RaGeTeO6 (space group #188)
functional: ML-r²SCANh
high-frequency dielectric constant: 3.17

Mg5P2Te2 (space group #137)
functional: ML-DFT (r2SCAN)
high-frequency dielectric constant: 6.28

CuGeO3 (space group #51)
functional: ML-hybrid DFT (HSE06)
high-frequency dielectric constant: 3.44

C30H26CuN4O4 (space group #2)
functional: ML-DFT (r2SCAN)
electronic contribution to the dielectric constant from r2SCAN: 3.10

ScTaO4 (space group P2/c)
functional: ML-DFT (r2SCAN)
high-frequency dielectric constant: 4.59

C5H9N2O8Y (space group #20)
functional: ML-r²SCAN and r²SCAN+rVV10
high-frequency dielectric constant: 2.51

Sr7Si9O24 (space group Aea2)
functional: ML-DFT (r2SCAN)
electronic contribution to the dielectric constant from r2SCAN: 2.67

GaDyO3 (space group #70)
functional: ML-r²SCAN+U and HSE06
high-frequency dielectric constant: 3.70

PbCaNaICl4 (space group #160)
functional: ML-DFT (r2SCAN)
electronic contribution to the dielectric constant from r2SCAN: 3.30

CuSeO4·H2O (space group #2)
functional: ML-hybrid DFT (HSE06)
high-frequency dielectric constant: 2.96

Ga2Ca3S6 (space group #15)
functional: ML-DFT (r2SCAN)
high-frequency dielectric constant: 4.97

Cd2RaO2Cl2 (space group #127)
functional: ML-DFT (r2SCAN)
high-frequency dielectric constant: 3.83